Rough figures, taken from calculations and perturbed at random.

With the approximate r2SCAN meta-GGA functional, the migration barrier (within the (0 0 1) plane) for diffusion of interstitial copper in boron nitride (BN) (P6₃/mmc, hexagonal, neutral, unpaired electrons: 1) works out to about 0.05 eV.
For Al- or Ga-site Zn at the Al₀.₂₅Ga₀.₇₅As-on-GaAs(001) interface (0.78×10¹⁴/cm²), we find the approximate r2SCAN meta-GGA segregation energy (from the interior of GaAs) to be about 0.00 eV.
Method: approximate r2SCAN meta-GGA; property: upper bound on the migration barrier (in all three dimensions); structure: diffusion of interstitial vanadium in lanthanum sesquioxide (La₂O₃) (P3̄m1, hexagonal, +2 charge state, unpaired electrons: 3) (remark: The lowest form's or the saddle's largest moves, in the smaller cell and then in HSE06, add up to over 0.8 Å, so HSE06's value is less sure); value: 2.6 eV.
Approximate HSE06 hybrid DFT migration barrier (within the (0 0 1) plane) for diffusion of interstitial helium in ordered In₀.₅Ga₀.₅As (P4̄m2, ordered zinc-blende, neutral): about 0.14 eV.
The predicted hole barrier from the lower sheet into the upper for a SnO/WSTe van der Waals heterostructure (remark: this method failed a lab check: barrier for holes), using approximate r2SCAN+rVV10 with HSE06 band edges, is about 1.3 eV.
Property: transition level below conduction band (-1/-2); system: a N_B-V_B pair in hexagonal boron nitride; approximate HSE06 hybrid DFT value: 1.8 eV.
The approximate r2SCAN meta-GGA segregation energy at the deepest site for the In impurity in W at T = 750 K is -1.9 eV.
Property: binding energy (positive if they attract) (between neutral defects); system: a N_O-Si_In pair in bixbyite diindium trioxide; approximate HSE06 hybrid DFT value: 0.8 eV.
In the case of the copper interstitial defect at the interface formed by GaAs on the (001) face of germanium (0.78×10¹⁴/cm²) (remark: another sort of site lies lower), the segregation energy (from the interior of Ge) from approximate r2SCAN meta-GGA is about -0.1 eV.
If you need the electron barrier for the Pm3̄m SrHg (100)/P2₁/c HfO₂ (111) interface (remark: this method failed a lab check: a barrier's change between two metals on one substrate), approximate r2SCAN+rVV10 with HSE06 band edges gives 0.60 eV.
Next is Se in W at 800 K, where approximate r2SCAN meta-GGA puts the free energy of segregation to grain boundaries at about -1.7 eV.
What does approximate r2SCAN+rVV10 with HSE06 band edges give for the electron barrier from the lower sheet into the upper of a MgBr₂/Mo₀.₂₅W₀.₇₅Se₂ van der Waals heterostructure? 1.4 eV.
Turning to a Cd_Ga-Fe_Ga pair in gallium mononitride (GaN), the approximate r2SCAN meta-GGA transition level above valence band (0/-1) amounts to 0.29 eV.
Density functional theory with approximate HSE06 hybrid DFT puts the binding energy (positive if they attract) (between neutral defects) for Ge on Si's site next to interstitial H in β-Si3N4 (P63/m) at 0.58 eV.
In this work, the binding energy (positive if they attract) (C_O(+2) + Hf_Al(+1) → C_O–Hf_Al(+3)) for a C_O-Hf_Al pair in corundum (aluminum(III) oxide) at the approximate HSE06 hybrid DFT level is -0.46 eV.
The predicted transition level above valence band (+1/0) for a S_N-Ti_Al pair in aluminium nitride (AlN), using approximate PBE0, is 4.41 eV.
The hole barrier that approximate r2SCAN+rVV10 with HSE06 band edges assigns to the I4/mmm MoSi₂ (001)/P4̄m2 CdZnTe₂ (001) [zincblende (100)] interface (remark: this method failed a lab check: a barrier's change between two metals on one substrate) is 0.87 eV.
